| Crystal | Symmetry | Case | Method | Result |
|---|---|---|---|---|
| Sc3Si | P42/n | (110) surface | an ML model of the study of adsorption in HSE06+D4 (starting from r2SCAN's structures) | adsorption energy of hydrogen from HSE06 with the D4 dispersion correction -1.30 eV |
| Sr$_{3}$AsP$_{2}$ | P-62m, no. 189 | (10-10) slab | ML-BEEF-vdW, on RPBE's structures | adsorption energy ΔE$_{ads}$ of OH calculated with the BEEF-vdW functional -1.43 eV |
| Ti$_{2}$V | P6$_{2}$22, no. 180 | (0001) slab | an ML model of the study of adsorption in HSE06+D4 (starting from r2SCAN+rVV10's structures) | CO adsorption energy (HSE06+D4) -3.59 eV |
| SnZnAs$_{2}$ | I-42d, no. 122 | (110) slab | an ML model of the study of adsorption in HSE06 (starting from r2SCAN's structures) | energy of adsorption of CO from the Heyd–Scuseria–Ernzerhof (HSE06) functional -0.33 eV |
| Ag8TlSe | Cmcm | (130) surface | ML-RPBE | RPBE ΔE$_{ads}$(*O) 1.79 eV |
| TaZr$_{4}$Ge$_{3}$ | Cm, no. 8 | (001) slab | an ML model of the study of adsorption in HSE06+D4 (starting from r2SCAN's structures) | adsorption energy of sulfur from HSE06 with the D4 dispersion correction -3.73 eV |
| Pt$_{4}$Ni | I4/m, no. 87 | (121) slab | ML-r²SCAN | r²SCAN adsorption energy of O 0.95 eV |
| W$_{4}$SiP$_{3}$ | Pm, no. 6 | (10-1) slab | ML-RPBE | RPBE ΔE$_{ads}$(*H) -0.67 eV |
| GaMoB | C2, no. 5 | (20-1) slab | an ML model of the study of adsorption in HSE06+D4 (starting from r2SCAN's structures) | adsorption energy of nitrogen from HSE06 with the D4 dispersion correction -0.86 eV |
| SnFeCo$_{2}$ | Fm-3m, no. 225 | (110) slab | ML-RPBE | E$_{ads}$ of H$_{2}$O (RPBE) -0.20 eV |
| IrTiTaO6 | P42nm | (110) surface | an ML model of the study of adsorption in HSE06+D4 (starting from r2SCAN's structures) | OH adsorption energy (HSE06+D4) -0.75 eV |
| NbTlO$_{3}$ | P4mm, no. 99 | (001) slab | an ML model of the study of adsorption in HSE06+D4 (starting from r2SCAN's structures) | adsorption energy of nitrogen from HSE06 with the D4 dispersion correction 2.80 eV |
| ZnCrP$_{2}$ | P6$_{3}$/mmc, no. 194 | (0001) slab | ML-RPBE | RPBE ΔE$_{ads}$(*N) 0.69 eV |
| ScInNi$_{6}$ | Pmm2, no. 25 | (001) slab | ML-RPBE | RPBE ΔE$_{ads}$(*Cl) -1.30 eV |
| NiGeS | P2$_{1}$3, no. 198 | (100) slab | an ML model of the study of adsorption in HSE06 (starting from r2SCAN+rVV10's structures) | energy of adsorption of CO from the Heyd–Scuseria–Ernzerhof (HSE06) functional -0.91 eV |
| AuZr$_{3}$N | Cmcm, no. 63 | (130) slab | ML-r²SCAN | r²SCAN adsorption energy of H$_{2}$O -1.16 eV |
| CoCaCsF$_{6}$ | Imma, no. 74 | (110) slab | an ML model of the study of adsorption in HSE06+D4 (starting from r2SCAN's structures) | CO adsorption energy (HSE06+D4) -0.37 eV |
| Nb5VGaSi3C | P-31m | (0001) surface | an ML model of the study of adsorption in HSE06 (starting from r2SCAN's structures) | hydrogen adsorption energy calculated with the HSE06 hybrid functional -0.96 eV |
| In2AgBi | Fm-3m | (110) surface | ML-r²SCAN | r²SCAN adsorption energy of OOH 3.63 eV |
| Sn$_{2}$Al$_{5}$Ge$_{3}$N$_{10}$ | Cm, no. 8 | (001) slab | an ML model of the study of adsorption in HSE06 (starting from r2SCAN's structures) | carbon adsorption energy calculated with the HSE06 hybrid functional 3.94 eV |
| WPd$_{14}$Mg$_{2}$Li$_{7}$ | I4mm, no. 107 | (100) slab | ML-RPBE | RPBE ΔE$_{ads}$(*O) -0.78 eV |
| Fe$_{2}$MnSc$_{3}$C$_{3}$N | Imm2, no. 44 | (001) slab | ML-RPBE | RPBE ΔE$_{ads}$(*O) -0.94 eV |
| SnAlY$_{2}$ | Amm2, no. 38 | (010) slab | ML-RPBE | RPBE ΔE$_{ads}$(*O) -2.13 eV |
| Ru$_{3}$Al | P6$_{3}$/mmc, no. 194 | (11-24) slab | ML-RPBE | RPBE ΔE$_{ads}$(*H) -0.50 eV |
| Co4PdIn5 | P4/mmm | (111) surface | an ML model of the study of adsorption in HSE06 (starting from r2SCAN's structures) | energy of adsorption of HCOO from the Heyd–Scuseria–Ernzerhof (HSE06) functional -1.45 eV |
| MoScO$_{2}$ | C2/m, no. 12 | (001) slab | ML-RPBE | RPBE ΔE$_{ads}$(*Cl) -1.70 eV |
| Fe$_{3}$ZrSiGe | P2/m, no. 10 | (001) slab | an ML model of the study of adsorption in HSE06+D4 (starting from r2SCAN's structures) | adsorption energy of sulfur from HSE06 with the D4 dispersion correction -2.80 eV |
| La3Bi24ThTe20Se5S3 | Cm | (001) surface | ML-RPBE | RPBE ΔE$_{ads}$(*H) 0.28 eV |
| LaFe$_{2}$Ti | Pnma, no. 62 | (110) slab | an ML model of the study of adsorption in HSE06 (starting from r2SCAN+rVV10's structures) | energy of adsorption of CO from the Heyd–Scuseria–Ernzerhof (HSE06) functional -2.51 eV |
| Hf$_{4}$TbS$_{8}$ | P6$_{3}$/mmc, no. 194 | (0001) slab | ML-RPBE | E$_{ads}$ of CO (RPBE) -0.66 eV |
| InTlS$_{2}$ | C2/c, no. 15 | (100) slab | ML-RPBE | E$_{ads}$ of CO (RPBE) 0.07 eV |
| FeLa | P4/nmm, no. 129 | (001) slab | ML-RPBE | E$_{ads}$ of OH (RPBE) -1.71 eV |